Mg2Am3Ta3O14 in R-3m was studied in ML-r2SCAN, where its CBM effective mass equals 8 m_e. the interface between Ti3Cu4 and AlGaAs2(110) was studied in ML-r2SCAN with HSE06 band edges (remark: this method failed a lab check), where its electron injection barrier equals 0.7 eV.